Within ML-r²SCAN+rVV10 with HSE06 band edges, single-layer GeSe on a Ti$_{2}$CCl$_{2}$ electrode (remark: this method failed a lab check) is found to have an n-SBH of 1.42 eV.

single-layer SnS$_{2}$ on a TiSe$_{2}$ electrode was studied in ML-r²SCAN+rVV10 with HSE06 band edges (remark: this method failed a lab check), where its n-SBH equals 0.51 eV.

Within ML-r²SCAN+rVV10 with HSE06 band edges, single-layer PdSe$_{2}$ on a W(110) electrode (remark: this method failed a lab check) is found to have an n-SBH of 1.14 eV.

Within ML-r²SCAN+rVV10 with HSE06 band edges, monolayer WSSe (S side down) on TiTe2 (remark: this method failed a lab check) is found to have an n-SBH of 0.96 eV.

Within ML-r²SCAN+rVV10 with HSE06 band edges, single-layer WSSe (S side down) on an Y(0001) electrode (remark: this method failed a lab check) is found to have an n-SBH of 0.61 eV.

Within ML-r²SCAN+rVV10 with HSE06 band edges, single-layer Sb$_{2}$Te$_{3}$ on a CoSi$_{2}$(111) electrode (remark: this method failed a lab check) is found to have an n-SBH of -0.03 eV.

Within ML-r²SCAN+rVV10 with HSE06 band edges, single-layer WSSe (Se side down) on a Co(0001) electrode (remark: this method failed a lab check) is found to have an n-SBH of 0.87 eV.

single-layer PtSe$_{2}$ on a Sc(0001) electrode was studied in ML-r²SCAN+rVV10 with HSE06 band edges (remark: this method failed a lab check), where its n-SBH equals 1.38 eV.

monolayer InSe on TiN(110) was studied in ML-r²SCAN+rVV10 with HSE06 band edges (remark: this method failed a lab check), where its n-SBH equals 0.64 eV.

Within ML-r²SCAN+rVV10 with HSE06 band edges, single-layer α-In$_{2}$Se$_{3}$ (tetrahedral In down) on a MoSi$_{2}$(110) electrode (remark: this method failed a lab check) is found to have an n-SBH of 0.15 eV.

single-layer SnO on a Ca$_{2}$N electrode was studied in ML-r²SCAN+rVV10 with HSE06 band edges (remark: this method failed a lab check), where its n-SBH equals 1.60 eV.

Within ML-r²SCAN+rVV10 with HSE06 band edges, single-layer PtSe$_{2}$ on a HfSiS electrode (remark: this method failed a lab check) is found to have an n-SBH of 0.76 eV.